Machine-learning estimates, not calculations

1. Nb3Si(100) (P42/n)/Ti2AlN(0001) (P63/mmc): surrogate r2SCAN+rVV10 work of separation 4.13 J/m²
2. P-6m2 WC(11-20) on Cmcm YSi(001): surrogate r2SCAN+rVV10 work of separation 2.98 J/m²
3. CdS(0001)A (P63mc)/K2PdCl4(100) (P4/mmm): surrogate r2SCAN+rVV10 work of separation 0.25 J/m²
4. Pt3Ge2(100) (Pnma)/NiGe(101) (Pnma): surrogate r2SCAN+rVV10 work of separation 3.55 J/m²